Rough figures, taken from calculations and perturbed at random.

Property: VBO (KTaO3 relative to K0.5Na0.5TaO3); system: KTaO3/K0.5Na0.5TaO3 on PbTiO3(001); approximate dielectric-dependent hybrid+SOC value: about 0.09 eV.
As for the β-(Al0.25Ga0.75)2O3/β-(Al0.75In0.25)2O3 heterojunction, strained to β-Ga2O3 (001), the CBO (β-Al1.5In0.5O3 relative to β-Al0.5Ga1.5O3) with approximate dielectric-dependent hybrid+SOC comes out at 0.18 eV.
System: a Σ9(221) GB in iridium containing a monovacancy at the large-volume site; functional: approximate r²SCAN (VASP, on a learned potential's structure, cutoff ev: 450, mesh ang: 32); average segregation energy per defect: -1.53 eV.
With the approximate hybrid DFT (HSE06) functional, the (-/0) level's depth below the conduction band minimum for substitutional B neighboring Ni at an interstitial site in Si-I works out to about 0.42 eV.
Approximate r²SCAN+rVV10 | single-layer Sb2Te3 supported on Cu(100) | work of adhesion W_adh for rigid separation | about 1.05 J m⁻²
In approximate DFT (r2SCAN), the ΔEm for migration in the (0 0 1) plane associated with Au migration by the vacancy mechanism in TaN (P-6m2, WC-type, on Ta's site, paired with a vacancy of Ta) is about 3.10 eV.
We consider Bi in place of Ge or Si at the interface of Si0.75Ge0.25 on Si(001) (1.69×10¹⁴ per cm²) (remark: the alloy is an ordered stand-in), for which the approximate hybrid DFT (HSE06) E(impurity in Si0.75Ge0.25) − E(impurity in Si) is -0.12 eV.
Question: For substitutional Ti on the Hf site neighboring a missing O atom in baddeleyite-type HfO2, what is the (0/+) level relative to the valence band maximum in approximate PBE0? Answer: 4.32 eV.
The partition energy E_part (in In0.5Al0.5As − in InP) obtained with approximate hybrid DFT (HSE06) for C replacing As or P at the interface of In0.5Al0.5As grown on InP(001) (incorporated dose: 1.43x10^14 at/cm2) is about -0.41 eV.
At the approximate PBE0 level, the (2-/-) level relative to the valence band maximum for substitutional Al on the Si site neighboring a Si-on-Hf antisite in zircon-type HfSiO4 (remark: Al_Si–Si_Hf can rearrange into a lower defect) is 5.5 eV.
The CBO (HfSe3 relative to phosphorene) for HfSe3 on phosphorene, according to approximate r²SCAN+rVV10 with HSE06 band edges, is -1.34 eV.
Next is ferroelectric orthorhombic HfO2(110) on top of tetragonal BaTiO3(110), where approximate r²SCAN+rVV10 puts the work of interfacial separation at about 2.5 J m⁻².
